Neural-network predictions for known or invented materials:

We ran ML-r2SCAN+rVV10 on In(101) on Al-ended AlB2(0001) (aluminium diboride structure) (remark: this method failed a lab check) and found that its work of separation is 1.24 J/m².